Formula & Symmetry & System & Theory & Remark & Result \\
\hline
ZrPd2Mn & Fm-3m & (331) surface & ML-r2SCAN & - & work function 3.98 eV \\
K$_{3}$TaS$_{4}$ & No. 36 & (110) facet & ML-r2SCAN+rVV10 & - & surface energy 0.29 J/m² \\
glassy As$_{82}$Cd$_{6}$Si$_{12}$ & - & - & ML-r2SCAN+D3 & a learned potential made the glass & predicted gap without tail states 1.45 eV \\
glassy Ge$_{27}$Sb$_{22}$Se$_{12}$Te$_{39}$ & - & - & ML-r2SCAN & a learned potential made the glass & static dielectric constant 36.9 \\
Sc$_{3}$Rh$_{2}$In$_{3}$Al & No. 189 & - & ML-r2SCAN & - & formation energy -0.71 eV per atom \\
glassy In$_{0.68}$Ca$_{0.27}$W$_{0.05}$O$_{1.44}$ & - & - & ML-r2SCAN+rVV10 & a learned potential made the glass & formation energy -2.13 eV/atom \\
rhombohedral KLaO$_{2}$(10$\bar{1}$4)/cubic ZnAl$_{2}$O$_{4}$(110) junction, coincidence cell 3 & - & - & ML-r2SCAN+rVV10 with HSE06 band edges & - & valence offset (film less substrate) 1.77 eV \\
Nb4CuZn2 & Cmmm & (010) surface & ML-r2SCAN & - & work function 4.54 eV \\
glassy As$_{43}$Te$_{57}$ & - & - & ML-r2SCAN+rVV10 & a learned potential made the glass & formation energy 0.13 eV/atom \\
Zn$_{2}$Si$_{4}$Rh$_{4}$S$_{7}$O$_{7}$F$_{4}$ & No. 2 & Rh–Si antisite pair, charge: 0 & ML-r2SCAN & - & energy to exchange two nearby atoms 4.23 eV \\
YW$_{2}$Ga$_{2}$ & No. 139 & - & ML-r2SCAN & - & shear modulus 69 GPa \\
BaSr2Ca2Ge2N6 & C2/m & - & ML-r2SCAN & - & mean lattice thermal conductivity with one isotope of each element at 300 K by the Boltzmann equation in r2SCAN 1.96 W/(m K) \\
titanite (calcium titanosilicate) & No. 15 & La substituting for Ca (La$_{\mathrm{Ca}}$), at the chemical potential limit most favorable to the defect & ML-r2SCAN with HSE06 band edges & further charges may be stable & formation energy with Fermi level in mid gap -1.68 eV \\
VRhPdZn & No. 99 & - & ML-r2SCAN & - & plasma frequency 3.58 eV \\
La$_{4}$N$_{2}$SeS$_{2}$ & No. 88 & - & ML-r2SCAN & - & electronic permittivity by r2SCAN 6.59 \\
Ba$_{3}$(BO$_{3}$)As & No. 194 & Si substituting for B (Si$_{\mathrm{B}}$) & ML-r2SCAN with HSE06 band edges & further charges may be stable & transition level above valence band (0/-1) 1.08 eV \\